Task: estimate the ML-r2SCAN+rVV10 on a learned potential's paths result for migration of the Se interstitial in Ni2RbSe3 (space group R-3m, rhombohedral) (path: the easiest).
Answer: migration energy ΔE_m 0.53 eV

Task: estimate the ML-r2SCAN+rVV10 on a learned potential's paths result for Mg vacancy (V_Mg) diffusion in ZnMg2OSe2 (space group Cmc2_1, orthorhombic) (ion charge: 2, path: the easiest).
Answer: migration energy ΔE_m 0.78 eV

Task: estimate the ML-r2SCAN on a learned potential's paths result for migration of the Mg interstitial in MgLa2GeO6 (space group R-3, rhombohedral) (ion charge: 2, path: the easiest).
Answer: migration energy ΔE_m 0.27 eV

Q: What does ML-HSE06 on a learned potential's paths give for Li vacancy (V_Li) diffusion in NbTa3Li4Se12 (space group R3, rhombohedral) (ion charge: 1, path: the easiest)?
A: The migration energy ΔE_m is 0.67 eV.

Q: What does ML-HSE06 on a learned potential's paths give for Sb migration by the vacancy mechanism in Sb2Te3 (space group R-3m) (charge: 3, path: the easiest)?
A: The migration energy ΔE_m is 1.17 eV.

Q: What does ML-r2SCAN on a learned potential's paths give for N vacancy (V_N) diffusion in TiMg3N4 (space group Pm-3m, cubic) (path: the easiest)?
A: The migration energy ΔE_m is 1.36 eV.

Q: What does ML-r2SCAN on a learned potential's paths give for O vacancy (V_O) diffusion in LuSmSr3O6 (space group R-3c, rhombohedral) (ion charge: -2, path: the easiest)?
A: The migration energy ΔE_m is 0.68 eV.

Task: estimate the ML-r2SCAN on a learned potential's paths result for migration of the Zr interstitial in Pt4Pd2Zn4AlZr (space group P2, monoclinic) (path: the easiest).
Answer: migration energy ΔE_m 1.09 eV

Q: What does ML-HSE06 on a learned potential's paths give for Y migration by the vacancy mechanism in YVO4 (space group I41/amd) (charge: 3, path: the easiest)?
A: The migration energy ΔE_m is 2.37 eV.

Q: What does ML-HSE06 on a learned potential's paths give for Na vacancy (V_Na) diffusion in TiNa2F6 (space group R3, rhombohedral) (ion charge: 1, path: the easiest)?
A: The migration energy ΔE_m is 0.49 eV.

Task: estimate the ML-r2SCAN on a learned potential's paths result for migration of the Ca interstitial in Hg2MgCa3O6 (space group P3m1, trigonal) (ion charge: 2, path: the easiest).
Answer: migration energy ΔE_m 0.65 eV

Q: What does ML-r2SCAN on a learned potential's paths give for Te vacancy (V_Te) diffusion in Sc3AsTe2 (space group P-3m1, trigonal) (path: the easiest)?
A: The migration energy ΔE_m is 1.88 eV.

Task: estimate the ML-r2SCAN on a learned potential's paths result for Ge vacancy (V_Ge) diffusion in Ca4SiGe3W4O24 (space group P2_12_12_1, orthorhombic) (ion charge: 2, path: the easiest).
Answer: migration energy ΔE_m 1.89 eV

Q: What does ML-r2SCAN+rVV10 on a learned potential's paths give for Te migration by the vacancy mechanism in Ta2Te3 (space group C2/m) (path: the easiest)?
A: The migration energy ΔE_m is 1.43 eV.

Task: estimate the ML-HSE06 on a learned potential's paths result for Fe vacancy (V_Fe) diffusion in FeP2O4 (space group I4_1/a, tetragonal) (ion charge: 2, path: the easiest).
Answer: migration energy ΔE_m 1.10 eV

Task: estimate the ML-HSE06 on a learned potential's paths result for O vacancy (V_O) diffusion in GaFe3O6 (space group Cmc2_1, orthorhombic) (ion charge: -2, path: the easiest).
Answer: migration energy ΔE_m 0.86 eV

Q: What does ML-HSE06 on a learned potential's paths give for migration of the Bi interstitial in Bi2S3 (space group R-3m, rhombohedral) (ion charge: 3, path: the easiest)?
A: The migration energy ΔE_m is 1.11 eV.

Task: estimate the ML-r2SCAN on a learned potential's paths result for migration of the Ge interstitial in FeB-type ZrGe (path: the easiest).
Answer: migration energy ΔE_m 0.54 eV

Q: What does ML-r2SCAN on a learned potential's paths give for Cu migration by the vacancy mechanism in Al2GaCu3Ag2 (space group C2/c) (path: the easiest)?
A: The migration energy ΔE_m is 0.90 eV.

Q: What does ML-r2SCAN on a learned potential's paths give for Ba vacancy (V_Ba) diffusion in brownmillerite In2Ba2O5 (ion charge: 2, path: the easiest)?
A: The migration energy ΔE_m is 1.71 eV.

Task: estimate the ML-HSE06 on a learned potential's paths result for Zn vacancy (V_Zn) diffusion in MoZn3P4 (space group Pmn2_1, orthorhombic) (ion charge: 2, path: the easiest).
Answer: migration energy ΔE_m 1.14 eV

Q: What does ML-r2SCAN on a learned potential's paths give for Pb migration by the interstitial mechanism in Ba2PbGe2 (space group P4/mbm) (path: the easiest)?
A: The migration energy ΔE_m is 0.22 eV.

Q: What does ML-HSE06 on a learned potential's paths give for Cd migration by the vacancy mechanism in NaLiCdGeO4 (space group Pc) (charge: 2, path: the easiest)?
A: The migration energy ΔE_m is 0.89 eV.

Q: What does ML-HSE06 on a learned potential's paths give for Se vacancy (V_Se) diffusion in NiSe (space group Pnnm, orthorhombic) (ion charge: -2, path: the easiest)?
A: The migration energy ΔE_m is 1.15 eV.